Task: estimate the ML-HSE06 with spin–orbit coupling result for the interface of InAlN (In content 37.5%) with CdZnO (Cd content 6.25%) (substrate: Cd0.25Zn0.75O(0001)) (remark: this method failed a lab check).
Answer: electron barrier from the first layer into the second -0.24 eV

Task: estimate the ML-r2SCAN meta-GGA result for the amorphous SiO2/HfO2 interface modified by an oxide layer of 50 at.% Po and 50 at.% Ta on a cation basis (remark: a learned potential made the glass; this method failed a lab check; the HfO2 is largely crystalline).
Answer: threshold shift -0.803 V

Q: What does ML-r2SCAN+rVV10 give for TlSi9 (R-3m)?
A: The predicted band gap is 0.00 eV.

Q: What does ML-r2SCAN meta-GGA give for the Ti(Ru) alloy at 500 K?
A: The free energy of segregation to grain boundaries is -0.54 eV.